Estimated by a model fitted to DFT

bcc Cs (100)/hexagonal Dy (10-11) interface / surrogate r2SCAN+rVV10 / W_sep: 0.52 J/m²
Ir(111) on LaScO3(010) (orthorhombic perovskite structure) / surrogate r2SCAN+rVV10 (remark: this method failed a lab check: a work of adhesion's change between two substrates) / W_sep: 1.5 J/m²
orthorhombic RuB₂ (100)/hexagonal WS₂ (0001) interface / surrogate r2SCAN+rVV10 (remark: this method failed a lab check: work of separation) / W_sep: 0.72 J/m²
hexagonal Sm (0001)/hexagonal ZnO (10-10) interface / surrogate r2SCAN+rVV10 (remark: this method failed a lab check: work of separation) / W_sep: 2.58 J/m²
cubic LaPb₃ (111)/rhombohedral KSmS₂ (0001) interface / surrogate r2SCAN+rVV10 (remark: this method failed a lab check: work of separation) / W_sep: 0.26 J/m²
P21/c Ca3WO6(010) on Fd-3m Ge(110) / surrogate r2SCAN+rVV10 / W_sep: 1.31 J/m²
trigonal MgCl₂ (0001)/cubic KBr (110) interface / surrogate r2SCAN+rVV10 / W_sep: 0.16 J/m²
TaN (10-11) [P-6m2]/half-Heusler YPtSb (110) interface / surrogate r2SCAN+rVV10 (remark: this method failed a lab check: work of separation) / W_sep: 3.05 J/m²